Machine-learning estimates, not calculations

Calculations on an Ag₃Sn(100)/TaMoN(001) stack with surrogate r2SCAN+rVV10 yield an interface separation energy of 1.41 J/m^2.

With surrogate r2SCAN+rVV10, we obtain for a PtS₂(0001)/SrAl₄O₇(100) stack an interface separation energy of 0.33 J/m^2.

Calculations on a TaO₂(101)/Co₂FeAl(110) stack with surrogate r2SCAN+rVV10 yield an interface separation energy of 2.51 J/m^2.

With surrogate r2SCAN+rVV10, we obtain for an InS(101)/PbI₂(0001) stack an interface separation energy of 0.23 J/m^2.

Calculations on a Pd(100)/BaAg₂(011) stack with surrogate r2SCAN+rVV10 yield an interface separation energy of 2.62 J/m^2.

With surrogate r2SCAN+rVV10, we obtain for a WB₂(0001)/Sr₂PdO₃(001) stack (remark: this method failed a lab check: work of separation) an interface separation energy of 1.7 J/m^2.

Calculations on F-43m TiCoSb(110) on Pnma CaSnO3(010) with surrogate r2SCAN+rVV10 yield an interface separation energy of 2.2 J/m^2.

Calculations on a Mo₃Te₄(11-20)/Ru(10-10) stack with surrogate r2SCAN+rVV10 yield an interface separation energy of 2.43 J/m^2.

Calculations on a NbTe₄(110)/Ta₃B₂(100) stack with surrogate r2SCAN+rVV10 yield an interface separation energy of 2.71 J/m^2.

Calculations on a ZrN(100)/Ag₃Sn(001) stack with surrogate r2SCAN+rVV10 yield an interface separation energy of 1.48 J/m^2.

Calculations on a NdZn(100)/PtAs₂(100) stack with surrogate r2SCAN+rVV10 (remark: this method failed a lab check: work of separation) yield an interface separation energy of 2.93 J/m^2.

Calculations on P4/mmm MnPt(001) on P213 OsSi(110) with surrogate r2SCAN+rVV10 (remark: this method failed a lab check: work of separation) yield an interface separation energy of 3.91 J/m^2.

Calculations on a Sr₃GeO(010)/YN(100) stack with surrogate r2SCAN+rVV10 yield an interface separation energy of 0.92 J/m^2.

Calculations on a MgAu(111)/Co₂FeSi(100) stack with surrogate r2SCAN+rVV10 yield an interface separation energy of 2.47 J/m^2.

With surrogate r2SCAN+rVV10, we obtain for a B₁₃C₂(01-15)/LuMg(110) stack an interface separation energy of 4.05 J/m^2.

With surrogate r2SCAN+rVV10, we obtain for P6/mmm VB2(10-11) on Cmc21 Sr2Nb2O7(010) (remark: this method failed a lab check: work of separation) an interface separation energy of 0.66 J/m^2.

Calculations on a Nb₂B₃(010)/PtCoO₂(11-20) stack with surrogate r2SCAN+rVV10 yield an interface separation energy of 4.4 J/m^2.

Calculations on a Mo(110)/Ag₃Sn(021) stack with surrogate r2SCAN+rVV10 yield an interface separation energy of 3.01 J/m^2.

With surrogate r2SCAN+rVV10, we obtain for a Mo(110)/Ag₃PS₄(010) stack (remark: this method failed a lab check: work of separation) an interface separation energy of 2.37 J/m^2.

With surrogate r2SCAN+rVV10, we obtain for YB₆(111) (calcium hexaboride type) with a TiAl(101) overlayer (remark: this method has passed no lab check, and failed one on pairs that react) a work of interfacial separation per unit area of 3.08 J/m^2.

Calculations on Fm-3m ThN(100) on Cmc21 K2Se3(010) with surrogate r2SCAN+rVV10 (remark: this method failed a lab check: work of separation) yield an interface separation energy of 2.6 J/m^2.

Calculations on a Ti₂InN(0001)/YRh₂(100) stack with surrogate r2SCAN+rVV10 yield an interface separation energy of 4.2 J/m^2.

Calculations on a CoGa(110)/cubic La(111) stack with surrogate r2SCAN+rVV10 yield an interface separation energy of 2.79 J/m^2.

Calculations on a LaCuOS(001)/SrMoO₄(001) stack with surrogate r2SCAN+rVV10 yield an interface separation energy of 0.83 J/m^2.